Estimates, from a fitted model

Each compound, then its ML-estimated ionization energy IE [eV]
Nb4PdO11 | 6.52
strontium nitride | 2.40
BaMg2BiAsP2 | 4.23
RbLi8(La7S12)3 | 5.81
Cu1.95Li0.05SnS3 | 5.52
Rb3SrI2Cl3 | 6.70
H2PbN2O5 | 7.37
SnH6CNF3 | 7.38
H4Se2Br3C2F | 6.32
SnS1.85Se0.15 | 6.89
ZrO0.15Se1.85 | 6.16
CdRb0.08In0.92SbTe | 5.21
Li2Sb3 | 4.54
cesium magnesium iodide | 5.99
BaZnSeF | 4.80
Cs3AsS3 | 4.31
AlHg2BiS5 | 6.50
Li2KTiF6 | 4.44
Li3Be3Al8In2Sb13 | 4.90
Hf3PtS7 | 6.61
GdCl0.6I2.4 | 6.98
AlCo2O2F6 (No. 2) | 8.82
HgBr0.9Cl0.1 | 6.72
Cu1.89Li0.11SnS3 | 5.50
Mo2AlSeCl5O2 | 6.75
SiCH6NF3 | 8.66
GaN0.94As0.06 | 6.19
Sn3Se2S | 4.88